Surrogate-model predictions

Compound	Symmetry	System	Functional	Result
β-Si3N4	-	substitutional O on the N sublattice beside substitutional Mn on the Si sublattice	ML-estimated HSE06	binding energy of the complex formed via Mn_Si(-2) + O_N(+1) → Mn_Si–O_N(-1) 2.41 eV
Cu2O	Pn-3m	Si on Cu's site next to interstitial vanadium (V, which isn't a vacancy)	surrogate HSE	E_bind (positive if bound) for Si_Cu^{×} + vanadium_i^{•} -> (Si_Cu–vanadium_i)^{•} 1.48 eV
zinc-blende GaAs	-	Be on the Ga sublattice directly beside an interstitial C atom	estimated HSE06	energy lowering upon pairing, Be_Ga(-1) + C_i(+2) → Be_Ga–C_i(+1) 1.38 eV
diamond cubic Si	Fd-3m	interstitial Co next to interstitial Na	ML-HSE06	binding energy at E_F = the valence band's top -0.28 eV
4H-SiC	-	Y_C-V_C pair	estimated HSE06	neutral complex dissociation energy 3.21 eV
2H-MoS2	P63/mmc	single Mn interstitial with the Mo monovacancy as its nearest neighbour	surrogate HSE06	binding energy (Fermi level at the conduction band's bottom) 3.27 eV
rhombohedral LaAlO3	-	C replacing a La atom paired with interstitial Li	ML-HSE06	energy lowering upon pairing, C_La(-1) + Li_i(+1) → C_La–Li_i(0) 1.15 eV
corundum (Al2O3)	-	complex of Br substituting for O and Li occupying one Al site at nearest-neighbour separation	ML-predicted HSE06	pair binding energy at total charge +3 2.28 eV
wurtzite AlN	-	nearest-neighbour pair of the Mo-on-Al substitution and a single W atom replacing Al	ML-estimated HSE06	binding energy for Mo_Al(-1) + W_Al(0) → Mo_Al–W_Al(-1) 1.11 eV
rock-salt MgO	-	complex of sodium at a magnesium site and a chromium atom at an interstitial site	ML-HSE06	pair binding energy (Na_Mg(-1) + Cr_i(+1) → Na_Mg–Cr_i(0)) 0.64 eV
InP	-	pair made of vanadium at an interstitial site and a selenium atom occupying a phosphorus lattice site	surrogate HSE06	binding energy (positive if they attract) (Fermi level at the valence band's top) -1.05 eV
wurtzite ZnO	-	one H atom in an interstitial position immediately neighbouring Lu at a site normally held by Zn	estimated HSE06	binding energy, neutral complex from neutral partners -0.27 eV